Predictions of a model fitted to DFT for possibly hypothetical materials (not simulated directly)

compound, functional, result
"GeSn (12.5% Sn)–Zn0.8125Cd0.1875S0.5625Se0.4375 heterointerface, coherently strained to (001)-oriented Si0.375Ge0.625", ML-HSE06 with spin–orbit coupling, predicted band gap Eg of Ge0.875Sn0.125 0.327 eV
"InSb–In0.9375Ga0.0625As0.6875P0.3125 heterointerface, coherently strained to (001)-oriented InP", ML-HSE06 with spin–orbit coupling, predicted band gap Eg of InSb 0.108 eV